Approximate values from a learned model

ML-r²SCAN predicts that Ba2Ag3Zn in Fmmm has an ε_2^inter(5 eV) of 3.40.
ML-r²SCAN+rVV10 gives Sr3Te6Pb3Se2 in P21/m, monoclinic an ε_2^inter(5 eV) of 7.72.
ML-r²SCAN predicts that Au5GaBi in P4/mmm, tetragonal has an ε_2^inter(5 eV) of 5.06.
ML-r²SCAN predicts that PdGeSn in Cmcm, orthorhombic has an ε_2^inter(5 eV) of 7.33.
ML-r²SCAN gives Sc3MnNi2 in Cmmm, orthorhombic an ε_2^inter(5 eV) of 8.8.
ML-r²SCAN predicts that La2Ag3Hf in Fmmm, orthorhombic has an ε_2^inter(5 eV) of 5.56.
ML-r²SCAN predicts that Ag3Mg3Zn8 in Immm, orthorhombic has an ε_2^inter(5 eV) of 2.28.
ML-r²SCAN gives HfIrZn4 in F-43m, cubic an ε_2^inter(5 eV) of 11.1.
ML-r²SCAN gives Ta4NSeS2 in P2/m an ε_2^inter(5 eV) of 7.93.
ML-r²SCAN predicts that Mn2Au8Al in C2/m, monoclinic has an ε_2^inter(5 eV) of 5.77.
ML-r²SCAN predicts that CaBiPd6Pt12Au6 in Immm, orthorhombic has an ε_2^inter(5 eV) of 5.61.
ML-r²SCAN gives SrBa2Al3 in Cmcm, orthorhombic an ε_2^inter(5 eV) of 4.05.
ML-r²SCAN gives Fr3Ag2F6 in I4/mmm an ε_2^inter(5 eV) of 0.515.
ML-r²SCAN gives Ca3AuAl3Pt2 in P-62m, hexagonal an ε_2^inter(5 eV) of 5.37.
ML-r²SCAN gives Hf2Ge3CuMn2 in P3m1 an ε_2^inter(5 eV) of 11.1.
ML-r²SCAN gives SrAgAu2Sn in I-4m2, tetragonal an ε_2^inter(5 eV) of 5.11.